Machine-learning estimates, not calculations

Compound & Symmetry & System & Functional & Remark & Result \\
\hline
alpha-quartz GeO₂ & - & Cd_{Ge}–Y_{Ge} center & ML-predicted HSE06 hybrid DFT & shallow levels aren't counted & (0/−1) level relative to the valence band maximum 2.19 eV \\
orthorhombic HfO₂ & Pca2₁, No. 29 & Nb_{Hf}–Y_{Hf} center & ML-predicted HSE06 hybrid DFT & shallow levels aren't counted & (−1/−2) level relative to the valence band maximum 4.7 eV \\